Machine-learning estimates, not calculations

{"formula": "m-hafnia", "case": "Nb_Hf–Cu_i center", "xc": "ML-estimated DFT-HSE06", "pairing energy for (Nb_Hf-Cu_i)^• from Nb_Hf^× + Cu_i^• (isolated defects minus complex) [eV]": 0.32}
{"formula": "monoclinic zirconium dioxide", "case": "W_Zr–Zn_Zr center", "xc": "surrogate DFT-HSE06", "remark": "shallow levels aren't counted", "ε(+/0) − Ev [eV]": 0.84}
{"formula": "HfZrO4", "sg": "Pc", "case": "Be on Zr's site next to Mg on Zr's site, an ordered alloy", "xc": "ML-predicted DFT-HSE06", "pairing energy for (Be_Zr-Mg_Zr)′′ from Be_Zr^× + Mg_Zr′′ (isolated defects minus complex) [eV]": 1.08}